The numbers that follow are not calculations or measurements: all are machine-learned estimates of what the specified method would give. Some random noise has been added.

Method: surrogate r2SCAN; property: relaxed adhesion energy (work per area to split the interface, minimized over which surface keeps the impurity); structure: Pb(001)/LiNbO3(11-20) (lithium niobate structure) with 0.86 ML of Cl between film and substrate (remark: not checked against measurements); value: 0.4 J/m2.
Question: For the complex formed when the Cl interstitial joins the BiV cluster in germanium (remark: all defects neutral), what is the stepwise interstitial binding energy in surrogate HSE06? Answer: about 2.85 eV.
Within surrogate r2SCAN, the energy of segregation (dopant at the optimal interface site minus dopant in the semiconductor) for an interstitial W atom at the boundary between Si(110) and a film of CuAl (relaxed from COD 9017528) (remark: an idealized interface) comes to -2.3 eV.
System: Cr at an interstitial site and the Mo_i defect in adjacent positions in the bulk 2H-WSe2 lattice; functional: surrogate HSE06; defect-pair binding energy (all species neutral, positive for attraction): 3.0 eV.
Surrogate HSE06 | a cluster of three S and one P substituted next to a vacancy in Si | total binding energy (energy released on assembling the neutral cluster from isolated neutral defects) | about 9.9 eV
Result for a vacant site bordered by one P and one N in substitutional positions in germanium (remark: all defects neutral), surrogate HSE06 level, total binding energy: 3.30 eV.
Here the best-site segregation energy (interface minus semiconductor interior) for the W_i defect at the Ca5Ge3/SiGe(001) interface (remark: an idealized interface) is given by surrogate r2SCAN as -1.0 eV.
Next is the 1NN complex of Ag at a site normally held by B with an extra vanadium atom between lattice sites in BN (F-43m), where surrogate HSE06 puts the binding energy (neutral pair relative to its separate neutral parts, positive if bound) at 4.8 eV.
System: an interface between Mo3Si and Ge(001) containing Si on a host lattice site (remark: an idealized interface); functional: surrogate r2SCAN; best-site segregation energy (interface minus semiconductor interior): about -0.10 eV.
For a system consisting of one O atom in place of a host Se atom in the first coordination shell of an added vanadium atom on top of the layer in monolayer WSe2 (remark: all defects neutral), the surrogate HSE06 defect-defect binding energy is -0.1 eV.
Within surrogate r2SCAN, the work of separation for the Au(111)-on-TiO2-ended SrTiO3(001) (cubic perovskite structure) interface carrying 13.2 H atoms per square nanometre (remark: not checked against measurements) comes to 0.23 J/m2.
Next is the nearest-neighbour configuration of interstitial C and Na substituting for Si in SiGe, ordered as zinc blende (the real alloy is random) (remark: all defects neutral), where surrogate HSE06 puts the pair binding energy at about 3.0 eV.
